{"formula": "C16H14N2NiO5", "sg": "P-1", "xc": "ML-r2SCAN+rVV10", "effective mass of electrons [m_0]": 5.9}
{"formula": "SrPS4", "sg": "P-1", "xc": "ML-r2SCAN and r2SCAN+rVV10", "ε_s": 7.7}
{"formula": "amorphous Ga50As9S41", "xc": "ML-DFT-HSE06", "remark": "a learned potential made the glass", "predicted E_g excluding tail states [eV]": 2.59}
{"formula": "ZnSSe (Se fraction 0.6875)–HgCdS (Hg fraction 0.4375) heterointerface, coherently strained to (110)-oriented Ge", "xc": "ML-HSE06 + spin-orbit coupling", "remark": "this method failed a lab check", "conduction band offset E_c(Hg0.4375Cd0.5625S) − E_c(ZnS0.3125Se0.6875) [eV]": -1.16}
{"formula": "SrGaAlSe4", "sg": "P4/nbm", "xc": "ML-r2SCAN+rVV10", "K_0 [GPa]": 36.2}
{"formula": "amorphous As54Mg31Sr8Ta7 oxynitride with 15% N", "xc": "ML-DFT-HSE06", "remark": "a learned potential made the glass", "predicted E_g including tail states [eV]": 3.98}
{"formula": "Y14C10O2N3", "sg": "P-3m1", "xc": "ML-DFT-r2SCAN", "formation energy from the elements [eV atom⁻¹]": -1.19}
{"formula": "(100) perovskite RuCaO3 surface", "xc": "ML-r2SCAN+U+rVV10", "surface energy γ [J/m^2]": 1.66}